Machine-learning estimates, not calculations

We ran ML-predicted DFT (r2SCAN) on vacancy-mediated Cd diffusion on the Al sublattice in θ-Al2O3 in C2/m (charge state -3) and found that its migration barrier is 2.55 eV. When Sn hopping between interstitial positions in 4H-SiC in P6_3mc (charge state +4) is calculated with ML-DFT (r2SCAN), the migration barrier is 3.55 eV. We ran ML-hybrid DFT (HSE06) on vacancy-mediated Hf diffusion on the Cd sublattice in zinc-blende CdTe in F-43m (charge state 0) and found that its migration barrier is 1.36 eV. When Sn hopping between interstitial positions in zinc-blende ZnSe in F-43m (charge state +4) is calculated with ML-DFT (r2SCAN), the migration barrier is 1.73 eV. We ran ML-estimated DFT (r2SCAN) on Si hopping between interstitial positions in zinc-blende ZnTe in F-43m (charge state 0) and found that its migration barrier is 0.55 eV. We ran surrogate hybrid DFT (HSE06) on As hopping between interstitial positions in bixbyite Y2O3 in Ia-3 (charge state +5) and found that its migration barrier is 2.24 eV. We ran surrogate DFT (r2SCAN) on vacancy-mediated As diffusion on the Ca sublattice in fluorite-type CaF2 in Fm-3m (charge state -1) and found that its migration barrier is 1.96 eV. We ran estimated DFT (r2SCAN) on vacancy-mediated K diffusion on the Ge sublattice in diamond-cubic Ge in Fd-3m (charge state +1) and found that its migration barrier is 2 eV. We ran ML-DFT (r2SCAN) on vacancy-mediated Si diffusion on the O sublattice in rutile SnO2 in P4_2/mnm (charge state 0) and found that its migration barrier is 2.72 eV. We ran ML-predicted DFT (r2SCAN) on Ta hopping between interstitial positions in rutile TiO2 in P4_2/mnm (charge state +2) and found that its migration barrier is 1.79 eV. When vacancy-mediated Bi diffusion on the C sublattice in rock-salt TaC in Fm-3m is calculated with ML-estimated DFT (r2SCAN), the migration barrier is 6.2 eV. When Ga hopping between interstitial positions in α-quartz GeO2 in P3_121 (charge state -1) is calculated with ML-hybrid DFT (HSE06), the migration barrier is 0.98 eV. We ran estimated DFT (r2SCAN) on vacancy-mediated C diffusion on the Hf sublattice in polar orthorhombic HfO2 in Pca2_1 (charge state -4) and found that its migration barrier is 3.02 eV. We ran surrogate DFT (r2SCAN) on Br migration by the interstitial mechanism in LiTaO3 in R3c (rhombohedral, charge +1) and found that its migration barrier is 1.03 eV.